ML-HSE06 + spin-orbit coupling gives In0.8125Al0.1875P0.4375Sb0.5625/Al0.75Ga0.25Sb on InAs(001) (remark: this method failed a lab check) a hole barrier from the first layer into the second of -0.1 eV.
an ML model of a dielectric-dependent hybrid + spin-orbit coupling gives the K₀.₅Ag₀.₅NbO₃/KNbO₃ heterojunction, pseudomorphic on KNbO₃(001) (remark: this method failed a lab check) a hole barrier from the first layer into the second of 0.3 eV.
ML-r2SCAN gives neutral V_Cu in LiCu₅Al₆Te₁₂ (C2) (Cu-rich) a formation energy of 0.2 eV.
an ML model of the study of a defect (r2SCAN, against HSE06's band edges, with one trapped carrier's self-interaction removed) gives I_Te in Ag₂HfTeO₆ (R3) (remark: further charges may be stable) a defect's formation energy in mid-gap, under the growth that favours it of 0.6 eV.
ML-r2SCAN+rVV10 gives the interface between Pb (111) and Ca-terminated CaTiO₃ (010) (remark: this method failed a lab check) a work of separation of 0.5 J/m².
ML-r2SCAN with hybrid band edges predicts that the a-Nb₂O₃/SiGe₃ insulator-semiconductor interface (remark: a learned potential made the glass; this method failed a lab check) has an electron barrier of 0.7 eV.
ML-r2SCAN gives Li₂CaCdSb₂ (Pmc2₁) an electron effective mass of 0.4 electron masses.
ML-HSE06 + spin-orbit coupling gives the InAsP (P content 62.5%)/InAsP (P content 87.5%) heterojunction, pseudomorphic on InAs₀.₅₆₂₅P₀.₄₃₇₅(110) (remark: this method failed a lab check) a hole barrier from the first layer into the second of 0.1 eV.
ML-r2SCAN predicts that Ca₃PtP₂ (Pnma) has a mean lattice thermal conductivity with one isotope of each element at 300 K by the Boltzmann equation in r2SCAN of 1.9 W/(m K).
ML-r2SCAN+rVV10 gives Mo₂GaC (0001) [P6₃/mmc] with an AgAlS₂ (110) [I4̄2d] overlayer (remark: this method failed a lab check) a work of separation of 2.7 J/m².
ML-r2SCAN+rVV10 gives Hg₆FeTe₄S₄ (F4̄3m) a shear modulus of 10 GPa.
ML-r2SCAN+U gives MgPd2O5 (Pbam) a bulk modulus of 152 GPa.
ML-r2SCAN predicts that the (111) surface of NaNb4Pd5 (P4/mmm) has a work function of 4.0 eV.
ML-r2SCAN+rVV10 predicts that bilayer NiIn2Te4 (remark: this method failed a lab check) has a work of separation of 0.29 J/m².
ML-r2SCAN+rVV10 with HSE06 band edges gives Zr₂InN (0001) [P6₃/mmc]/OsAs₂ (001) [Pnnm] (remark: this method failed a lab check) an electron barrier of 0.8 eV.
ML-r2SCAN with HSE06 band edges predicts that PtGe2 on α-Ga2O3(0001) (remark: this method failed a lab check) has an electron barrier of 1.4 eV.